Estimated by a model fitted to DFT

compound	symmetry	system	functional	remark	result
beta-Si3N4	-	substitutional magnesium on the silicon site neighboring substitutional niobium on the silicon site (Mg_Si–Nb_Si)	surrogate hybrid DFT (HSE06)	-	complex binding energy (> 0 is attractive) for Mg_Si^{2-} + Nb_Si^{-} → (Mg_Si–Nb_Si)^{3-} -0.85 eV
hexagonal La2O3	P-3m1	substitutional arsenic on the oxygen site neighboring substitutional niobium on the lanthanum site (As_O–Nb_La)	ML-predicted hybrid DFT (HSE06)	shallow levels aren't counted	charge-state transition level (7+/5+) referenced to the VBM 1.45 eV
hafnon (HfSiO4)	-	substitutional beryllium on the hafnium site neighboring substitutional copper on the hafnium site (Be_Hf–Cu_Hf)	ML-estimated hybrid DFT (HSE06)	shallow levels aren't counted	charge-state transition level (4-/5-) referenced to the VBM 4.22 eV
HfZrO4	Pc	substitutional fluorine on the oxygen site neighboring substitutional antimony on the hafnium site (F_O–Sb_Hf), an ordered alloy	estimated hybrid DFT (HSE06)	-	complex binding energy (> 0 is attractive) for F_O^{+} + Sb_Hf^{+} → (F_O–Sb_Hf)^{2+} -0.14 eV
cubic ZnSe	-	substitutional lithium on the zinc site neighboring substitutional yttrium on the zinc site (Li_Zn–Y_Zn)	ML-predicted hybrid DFT (HSE06)	-	complex binding energy (> 0 is attractive) for neutral pair from neutral constituents 2.85 eV
C	Fd-3m	molybdenum at a substitutional site neighboring phosphorus at a substitutional site (Mo_C–P_C)	ML-estimated hybrid DFT (HSE06)	-	complex binding energy (> 0 is attractive) for neutral pair from neutral constituents 1.14 eV
beta-Ga2O3	C2/m	native gallium interstitial neighboring a native oxygen interstitial (Ga_i–O_i)	estimated hybrid DFT (HSE06)	-	complex binding energy (> 0 is attractive) for neutral pair from neutral constituents 4.15 eV
4H-SiC	-	substitutional magnesium on the carbon site neighboring substitutional titanium on the silicon site (Mg_C–Ti_Si)	estimated hybrid DFT (HSE06)	-	complex binding energy (> 0 is attractive) for Mg_C^{+} + Ti_Si^{0} → (Mg_C–Ti_Si)^{+} 1.05 eV
rhombohedral LaAlO3	R-3c	substitutional chlorine on the oxygen site neighboring substitutional nitrogen on the oxygen site (Cl_O–N_O)	surrogate hybrid DFT (HSE06)	-	complex binding energy (> 0 is attractive) for E_F at midgap 0.28 eV
monoclinic HfO2	-	substitutional boron on the hafnium site neighboring fluorine at an interstitial site (B_Hf–F_i)	ML-predicted hybrid DFT (HSE06)	-	complex binding energy (> 0 is attractive) for neutral pair from neutral constituents 1.84 eV
hexagonal GaN	-	substitutional carbon on the nitrogen site neighboring substitutional hafnium on the gallium site (C_N–Hf_Ga)	surrogate hybrid DFT (HSE06)	shallow levels aren't counted	charge-state transition level (+/0) referenced to the VBM 0.32 eV
zinc-blende BN	-	substitutional niobium on the boron site neighboring substitutional tungsten on the boron site (Nb_B–W_B)	ML-estimated hybrid DFT (HSE06)	-	complex binding energy (> 0 is attractive) for Nb_B^{2+} + W_B^{2+} → (Nb_B–W_B)^{4+} -1.76 eV
cubic Sc2O3	Ia-3	substitutional boron on the scandium site neighboring carbon at an interstitial site (B_Sc–C_i)	ML-predicted hybrid DFT (HSE06)	-	complex binding energy (> 0 is attractive) for B_Sc^{0} + C_i^{4+} → (B_Sc–C_i)^{4+} 2.4 eV
cubic Y2O3	Ia-3	C on Y's site next to interstitial Li	ML-estimated hybrid DFT (HSE06)	-	complex binding energy (> 0 is attractive) for E_F at midgap 0.63 eV
Si-I	-	germanium at a substitutional site neighboring manganese at an interstitial site (Ge_Si–Mn_i)	surrogate hybrid DFT (HSE06)	shallow levels aren't counted	charge-state transition level (+/0) referenced to the VBM 1 eV
rutile SnO2	P42/mnm	substitutional gallium on the tin site neighboring substitutional magnesium on the tin site (Ga_Sn–Mg_Sn)	surrogate hybrid DFT (HSE06)	shallow levels aren't counted	charge-state transition level (0/-) referenced to the VBM 1.02 eV
alpha-quartz GeO2	P3121	substitutional chlorine on the oxygen site neighboring chlorine at an interstitial site (Cl_O–Cl_i)	ML-predicted hybrid DFT (HSE06)	-	complex binding energy (> 0 is attractive) for Cl_O^{+} + Cl_i^{+} → (Cl_O–Cl_i)^{2+} -0.43 eV
InGaZnO4	P2/m	substitutional fluorine on the oxygen site neighboring substitutional tungsten on the indium site (F_O–W_In), an ordered alloy	ML-estimated hybrid DFT (HSE06)	-	complex binding energy (> 0 is attractive) for E_F at the CBM -0.35 eV
fluorite CaF2	-	substitutional boron on the calcium site neighboring substitutional carbon on the fluorine site (B_Ca–C_F)	ML-hybrid DFT (HSE06)	-	complex binding energy (> 0 is attractive) for B_Ca^{+} + C_F^{-} → (B_Ca–C_F)^{0} 3.18 eV
monoclinic ZrO2	-	substitutional aluminum on the zirconium site neighboring carbon at an interstitial site (Al_Zr–C_i)	ML-hybrid DFT (HSE06)	-	complex binding energy (> 0 is attractive) for neutral pair from neutral constituents 3.72 eV
InP	F-43m	Pd migration by the interstitial mechanism, zinc-blende, charge +1	ML-predicted DFT (r2SCAN)	-	migration barrier 0.47 eV
zinc-blende CdTe	F-43m	Ag on Cd's site next to La on Cd's site	ML-hybrid DFT (HSE06)	-	complex binding energy (> 0 is attractive) for Ag_Cd^{-} + La_Cd^{+} → (Ag_Cd–La_Cd)^{0} 0.31 eV
SnO	P4/nmm	S migration by the interstitial mechanism, tetragonal, charge +2	ML-predicted DFT (r2SCAN)	-	migration barrier 1.09 eV
wurtzite AlN	-	substitutional carbon on the nitrogen site neighboring substitutional selenium on the nitrogen site (C_N–Se_N)	ML-hybrid DFT (HSE06)	shallow levels aren't counted	charge-state transition level (+/0) referenced to the VBM 1.4 eV
2H-WS2	P63/mmc	substitutional carbon on the sulfur site neighboring nickel at an interstitial site (C_S–Ni_i)	ML-predicted hybrid DFT (HSE06)	-	complex binding energy (> 0 is attractive) for neutral pair from neutral constituents 1.46 eV
wurtzite ZnO	P63mc	substitutional aluminum on the zinc site neighboring substitutional lanthanum on the zinc site (Al_Zn–La_Zn)	ML-estimated hybrid DFT (HSE06)	-	complex binding energy (> 0 is attractive) for Al_Zn^{+} + La_Zn^{+} → (Al_Zn–La_Zn)^{2+} -0.38 eV
Si2N2O	Cmc21	substitutional carbon on the oxygen site neighboring substitutional zinc on the silicon site (C_O–Zn_Si)	ML-predicted hybrid DFT (HSE06)	-	complex binding energy (> 0 is attractive) for C_O^{+} + Zn_Si^{0} → (C_O–Zn_Si)^{+} 3 eV
α-Ge	-	gallium at a substitutional site neighboring oxygen at a substitutional site (Ga_Ge–O_Ge)	estimated hybrid DFT (HSE06)	-	complex binding energy (> 0 is attractive) for Ga_Ge^{-} + O_Ge^{+} → (Ga_Ge–O_Ge)^{0} 0.97 eV
α-quartz SiO2	P3221	Sr on Si's site next to a vacancy of Si	ML-hybrid DFT (HSE06)	-	complex binding energy (> 0 is attractive) for Sr_Si^{2-} + V_Si^{2-} → (Sr_Si–V_Si)^{4-} 0.32 eV
bixbyite In2O3	Ia-3	vacancy of O next to interstitial Cr	ML-hybrid DFT (HSE06)	shallow levels aren't counted	charge-state transition level (2+/+) under the CBM 0.22 eV
cubic BAs	F-43m	substitutional carbon on the arsenic site neighboring substitutional selenium on the arsenic site (C_As–Se_As)	ML-hybrid DFT (HSE06)	-	complex binding energy (> 0 is attractive) for neutral pair from neutral constituents 2.39 eV
zircon-type ZrSiO4	-	substitutional fluorine on the oxygen site neighboring substitutional titanium on the silicon site (F_O–Ti_Si)	ML-estimated hybrid DFT (HSE06)	-	complex binding energy (> 0 is attractive) for neutral pair from neutral constituents 1.7 eV